Machine-learning estimates, not calculations

crystal; symmetry; case; method; result
C; No. 227; nitrogen on a lattice site neighboring silicon on a lattice site; surrogate HSE06; E_bind for EF at midgap (energy released on pairing) 1.14 eV
monoclinic HfO2; P21/c; La on Hf's site next to P on Hf's site; estimated HSE06; E_bind for La_Hf^-1 + P_Hf^+1 -> (La_Hf-P_Hf)^0 (energy released on pairing) 0.92 eV
hexagonal La2O3; No. 164; fluorine at the oxygen position neighboring iodine at the oxygen position; ML-HSE06; E_bind for F_O^-1 + I_O^-1 -> (F_O-I_O)^-2 (energy released on pairing) 0.83 eV
tungstenite (S2W); No. 194; arsenic at the sulfur position neighboring beryllium at the tungsten position; surrogate HSE06; E_bind for As_S^-1 + Be_W^-1 -> (As_S-Be_W)^-2 (energy released on pairing) 0.13 eV
cubic O3Y2; -; lanthanum at the yttrium position neighboring copper at an interstitial site; ML-predicted HSE06; E_bind for neutral defects (energy released on pairing) 0.13 eV
hexagonal BN; -; chlorine at the nitrogen position neighboring sodium at an interstitial site; ML-HSE06; E_bind for Cl_N^0 + Na_i^-1 -> (Cl_N-Na_i)^-1 (energy released on pairing) 2.81 eV
HfZrO4; Pc; La on Hf's site next to interstitial Co, an ordered alloy; ML-predicted HSE06; E_bind for La_Hf^-1 + Co_i^+1 -> (La_Hf-Co_i)^0 (energy released on pairing) 0.39 eV
wurtzite ZnO; P63mc; Ca on Zn's site next to Li on Zn's site; ML-predicted HSE06; E_bind for EF at the VBM (energy released on pairing) 0.18 eV
argutite (GeO2); -; molybdenum at the germanium position neighboring nickel at the germanium position; ML-HSE06; E_bind for Mo_Ge^+2 + Ni_Ge^-2 -> (Mo_Ge-Ni_Ge)^0 (energy released on pairing) 2 eV
monoclinic ZrO2; P21/c; interstitial Fe next to interstitial H; surrogate HSE06; E_bind for Fe_i^0 + H_i^-1 -> (Fe_i-H_i)^-1 (energy released on pairing) 0.3 eV
wurtzite GaN; P63mc; In on Ga's site next to interstitial Cu; ML-predicted HSE06; E_bind for In_Ga^0 + Cu_i^+1 -> (In_Ga-Cu_i)^+1 (energy released on pairing) 0.1 eV
wurtzite AlN; -; tantalum at the aluminum position neighboring sodium at an interstitial site; ML-HSE06; E_bind for Ta_Al^0 + Na_i^+1 -> (Ta_Al-Na_i)^+1 (energy released on pairing) 0.49 eV
bixbyite In2O3; No. 206; manganese at the indium position neighboring tin at the indium position; ML-estimated HSE06; E_bind for Mn_In^0 + Sn_In^+1 -> (Mn_In-Sn_In)^+1 (energy released on pairing) 0.02 eV
alpha-quartz O2Si; No. 154; fluorine at the oxygen position neighboring selenium at the oxygen position; surrogate HSE06; E_bind for F_O^+1 + Se_O^+1 -> (F_O-Se_O)^+2 (energy released on pairing) -0.42 eV
diamond-cubic Ge; No. 227; carbon at an interstitial site neighboring oxygen at an interstitial site; ML-HSE06; E_bind for neutral defects (energy released on pairing) 1.26 eV
rutile O2Sn; No. 136; arsenic at the oxygen position neighboring an oxygen vacancy defect; ML-estimated HSE06; E_bind for As_O^+5 + Vac_O^+2 -> (As_O-Vac_O)^+7 (energy released on pairing) -2.23 eV